Surrogate-model predictions

## c-elemental silicon, complex of Mn at an interstitial site and vanadium at an interstitial site
ML-predicted HSE06 results
remark: shallow levels aren't counted
double donor level (2+/+) above Ev: 0.49 eV

## 4H-carborundum, complex of Mo substituting for Si and Cr at an interstitial site
ML-estimated HSE06 results
complex binding energy (neutral pair from neutral constituents, energy cost of separating the pair): 1.58 eV

## monoclinic HfO2 (space group P21/c), Li on Hf's site next to interstitial Li
estimated HSE06 results
complex binding energy (Li_Hf^{3-} + Li_i^{+} → (Li_Hf-Li_i)^{2-}, energy cost of separating the pair): 1.87 eV

## monoclinic zirconium oxide, complex of Ge substituting for Zr and Se substituting for O
surrogate HSE06 results
complex binding energy (Ge_Zr^{0} + Se_O^{2+} → (Ge_Zr-Se_O)^{2+}, energy cost of separating the pair): 1.31 eV